Surrogate-model predictions (not calculations):

Calculations on Rb2FeNp3O12 (C2/m) with ML-r2SCAN+U yield a density ρ of 6.08 g cm⁻³.

Calculations on LaNiRhSbGe (P4/nmm) with ML-DFT-r2SCAN yield a perceptual lightness L* of 73.2.